Compound	Method	Specific interfacial energy [J/m2]
Tb/β-Ga2O3 (100) metal-semiconductor junction	ML-r²SCAN	-6.83
FeNi/GaSb (001) metal-semiconductor junction	ML-r²SCAN	1.78